Learned estimates of DFT results

When antifluorite Li2O(111) with an orthorhombic Ni3B(001) overlayer is calculated with ML-r2SCAN+rVV10 (remark: this method failed a lab check), the separation work is 1.1 J/m^2.
We ran ML-r2SCAN+rVV10 on fluorite CaF2(110) with a cubic CaTe(100) overlayer (remark: this method failed a lab check) and found that its separation work is 0.6 J/m^2.
We ran ML-r2SCAN+rVV10 on tetragonal SnO2(100) with a rhombohedral RbTbS2(10-14) overlayer (remark: this method failed a lab check) and found that its separation work is 0.7 J/m^2.
When Fm-3m NaF(100) on Fm-3m Cu(100), fit 3 is calculated with ML-r2SCAN+rVV10 (remark: this method failed a lab check), the separation work is 0.5 J/m^2.
When trigonal SrMg2As2(10-11) with a tetragonal Sr4P2O(110) overlayer is calculated with ML-r2SCAN+rVV10 (remark: this method failed a lab check), the separation work is 0.8 J/m^2.
When tetragonal CuGaS2(110) with a triclinic In4Sn3O12(100) overlayer is calculated with ML-r2SCAN+rVV10 (remark: this method failed a lab check), the separation work is 1.1 J/m^2.
We ran ML-r2SCAN+rVV10 on cubic C(111) with a CsCl-type TmTl(110) overlayer (remark: this method failed a lab check) and found that its separation work is 4.7 J/m^2.
We ran ML-r2SCAN+rVV10 on cubic RbI(100) with an orthorhombic IrGe(101) overlayer (remark: this method failed a lab check) and found that its separation work is 0.4 J/m^2.
We ran ML-r2SCAN+rVV10 on monoclinic LaNbO4(110) with a hexagonal Zr(10-11) overlayer (remark: this method failed a lab check) and found that its separation work is 1.7 J/m^2.
When cubic GaSb(110) with a trigonal PtS2(0001) overlayer is calculated with ML-r2SCAN+rVV10 (remark: this method failed a lab check), the separation work is 0.3 J/m^2.
When Fm-3m TaN(100) on P6/mmm Li3N(10-10) is calculated with ML-r2SCAN+rVV10 (remark: this method failed a lab check), the separation work is 1.3 J/m^2.
We ran ML-r2SCAN+rVV10 on pyrite-type RuTe2(100) with a rhombohedral Ba2BiSbO6(11-20) overlayer (remark: this method failed a lab check) and found that its separation work is 0.8 J/m^2.
When η′-Cu6Sn5(110) with a TiO2(112) (I41/amd) overlayer is calculated with ML-r2SCAN+rVV10 (remark: this method failed a lab check), the separation work is 0.7 J/m^2.
We ran ML-r2SCAN+rVV10 on rhombohedral CrCl3(0001) with a cubic K2Se(111) overlayer (remark: this method failed a lab check) and found that its separation work is 0.3 J/m^2.
We ran ML-r2SCAN+rVV10 on Pn-3m Cu2O(110) on R-3m RbLuSe2(10-14) (remark: this method failed a lab check) and found that its separation work is 1.3 J/m^2.
We ran ML-r2SCAN+rVV10 on Cmcm Y3Ge4(001) on P-3m1 Ta2C(0001), fit 4 (remark: this method failed a lab check) and found that its separation work is 3.5 J/m^2.
When X1-La2SiO5(010) with an α-AlAsO4(0001) overlayer is calculated with ML-r2SCAN+rVV10 (remark: this method failed a lab check), the separation work is 1.5 J/m^2.
When tetragonal CuInS2(101) with a zircon-type CaCrO4(100) overlayer is calculated with ML-r2SCAN+rVV10 (remark: this method failed a lab check), the separation work is 0.5 J/m^2.
We ran ML-r2SCAN+rVV10 on hexagonal Cd(0001) with a cubic SnTe(110) overlayer (remark: this method failed a lab check) and found that its separation work is 0.6 J/m^2.
When rhombohedral RbLaO2(10-14) with a cubic ZrB12(111) overlayer is calculated with ML-r2SCAN+rVV10 (remark: this method failed a lab check), the separation work is 1.6 J/m^2.
When Pm-3m Pd3Sn(111) on P63/mmc Nb2AlC(0001) is calculated with ML-r2SCAN+rVV10 (remark: this method failed a lab check), the separation work is 4.3 J/m^2.
When rhombohedral LaCuO2(11-20) with a hexagonal ZrNi3(10-10) overlayer is calculated with ML-r2SCAN+rVV10 (remark: this method failed a lab check), the separation work is 2.1 J/m^2.
We ran ML-r2SCAN+rVV10 on fcc Pt(100) with a tetragonal ZrSiS(001) overlayer (remark: this method failed a lab check) and found that its separation work is 2.2 J/m^2.
When tetragonal InGaP2(100) [zincblende (110)] with an anti-PbCl2-type Cs2S(001) overlayer is calculated with ML-r2SCAN+rVV10 (remark: this method failed a lab check), the separation work is 0.6 J/m^2.